Machine-learning estimates, not calculations

rhombohedral CuInO₂(011̄2) covered by cubic ScN(100) / estimated r2SCAN+rVV10 / ideal work of separation (W_sep) 1.91 J m-2
P-62m TaN(10-10) on Imm2 Cu2GeTe3(010) / estimated r2SCAN+rVV10 / ideal work of separation (W_sep) 2.14 J m-2